At the ML-r2SCAN+rVV10 level, P-4m2 Ga2AsP(100) [zincblende (110)] on P63/mmc CaIn2P2(10-12) shows a smallest cross-interface atomic separation of 2.44 angstrom.